Estimated by a model fitted to DFT

Compound & Space group & System & Functional & Binding energy E$_{b}$ (energy released on pairing) for E$_{F}$ = E$_{v}$ + E$_{g}$/2 [eV] \\
\hline
monoclinic HfO2 & P21/c & Mg on Hf's site next to interstitial Na & estimated HSE06 & 1.23 \\